Estimates for ideal, clean interfaces

formula  functional  remark  work of separation [J/m2]
hexagonal vanadium aluminum carbide (10-10)/rhombohedral Ca2AsI(10-14)  estimated r2SCAN+rVV10  this method failed a lab check: work of separation  0.94
monoclinic tantalum oxynitride (100)/orthorhombic GeAsSe(001)  estimated r2SCAN+rVV10  -  0.33
cubic palladium diarsenide (100)/cubic silver(100)  estimated r2SCAN+rVV10  -  1.72
orthorhombic titanium monoboride (210)/hexagonal cobalt(10-10)  estimated r2SCAN+rVV10  -  4.75
silver(001) deposited on Si-terminated cobalt monosilicide (111)  estimated r2SCAN+rVV10  this method has passed no lab check, and failed one on pairs that react  2.38
potassium(110) deposited on strontium stannate (001)  estimated r2SCAN+rVV10  this method failed a lab check: a work of adhesion's change between two substrates  1.4
tetragonal Nb5Se4(110)/orthorhombic Nb3B4(001)  estimated r2SCAN+rVV10  -  2.7
cubic aluminum(100)/orthorhombic barium hydride (001)  estimated r2SCAN+rVV10  this method failed a lab check: work of separation  0.56
Zn(0001) on Sr-ended SrHfO3(101) (orthorhombic perovskite structure)  estimated r2SCAN+rVV10  this method failed a lab check: a work of adhesion's change between two substrates  0.91
Fd-3m YPt2(111) on Fm-3m Li2S(111)  estimated r2SCAN+rVV10  this method failed a lab check: work of separation  1.19
hexagonal palladium silicide (0001)/hexagonal tungsten disulfide (0001)  estimated r2SCAN+rVV10  this method failed a lab check: work of separation  0.96
tetragonal lanthanum fluorosulfide (001)/tetragonal hafnium oxide (001)  estimated r2SCAN+rVV10  -  0.68